Predictions of a model fitted to DFT for known or invented materials (not calculations):

crystal; symmetry; method; shear modulus G [GPa]
orthorhombic AlPd₃Ti; Cmcm; ML-r²SCAN; 45.8
cubic Sc₂MnO₄; Fd3̄m; ML-r2SCAN+rVV10; 66
monoclinic MoMgCa₂O₆; P2₁/c; ML-r2SCAN+U; 86
Mg3Zn19Cu3Os4Pt6; P4/mmm; ML-r²SCAN; 60
tetragonal Li₆NaFrSi₈O₂₀; I4̄2m; ML-r2SCAN+rVV10; 30.3
trigonal Ti₅Al₂N₈H₂; P3̄m1; ML-r²SCAN; 89
rhombohedral K₂SnSe₂O₈; R3̄m; ML-r²SCAN; 21.0
trigonal Sc₃Te₇Au₇Se₁₀S; P3m1; ML-r2SCAN+rVV10; 13.8